Surrogate-model predictions

Compound & Symmetry & Case & Functional & Remark & Result \\
\hline
polar orthorhombic HfO2 & - & first-neighbour pair formed by a single Ta atom replacing Hf and Si substituting for O & estimated HSE06 & shallow levels aren't counted & energy of the +5/+3 transition above the valence band top 2.55 eV \\
cubic BN & - & Al substituting for B with S occupying one N site as its nearest neighbour & ML-HSE06 & shallow levels aren't counted & +1/-1 level relative to the VBM 5.79 eV \\
α-quartz SiO2 & - & complex of Br substituting for O and a Mg_Si substitution & surrogate HSE06 & shallow levels aren't counted & ε(-1/-3) − E_V 7.57 eV \\
monoclinic ZrO2 & P21/c & Ge_Zr-In_Zr complex & ML-HSE06 & shallow levels aren't counted & ε(+2/+1) − E_V 0.26 eV \\
Si2N2O & Cmc21 & Sn replacing a Si atom beside substitutional F on the O sublattice & ML-estimated HSE06 & shallow levels aren't counted & energy of the -1/-3 transition above the valence band top 5.94 eV \\
α-BeO & - & B on Be's site next to interstitial Cr & ML-predicted HSE06 & shallow levels aren't counted & transition level above valence band (-1/-2) 7.82 eV \\
HfZrO4 & Pc & nearest-neighbour configuration of the Mg-on-Zr substitution and Fe at a site normally held by Zr, an ordered alloy & ML-HSE06 & shallow levels aren't counted & +2/+1 level relative to the VBM 0.51 eV \\
wurtzite ZnO & - & 1NN complex of the Cr interstitial with the Y_Zn substitutional defect & ML-predicted HSE06 & shallow levels aren't counted & +3/+2 level, VBM-referenced 0.91 eV \\
rhombohedral LaAlO3 & R-3c & C_La-Ca_La complex & estimated HSE06 & shallow levels aren't counted & ε(+1/0) above the valence band maximum 0.59 eV \\
bixbyite Y2O3 & - & nearest-neighbor pair of substitutional Ta on the Y sublattice and a Ca_Y substitution & ML-predicted HSE06 & shallow levels aren't counted & transition level above valence band (+2/+1) 0.23 eV \\
4H-SiC & - & Sr on C's site next to interstitial O & estimated HSE06 & shallow levels aren't counted & transition level for -1/-2 relative to the VBM 2.58 eV \\
α-Al2O3 & - & substitutional Na on the Al sublattice paired with Ta replacing an Al atom & ML-HSE06 & shallow levels aren't counted & thermodynamic charge transition level (+2/+1) from the valence band 0.57 eV \\
fluorite CaF2 & - & Ga at a Ca site next to Ta replacing a Ca atom & ML-estimated HSE06 & shallow levels aren't counted & thermodynamic charge transition level (+3/+2) from the valence band 4.69 eV \\
wurtzite GaN & P63mc & As at a N site paired with an extra, interstitial C atom & ML-estimated HSE06 & shallow levels aren't counted & thermodynamic charge transition level (+2/+1) from the valence band 1.46 eV \\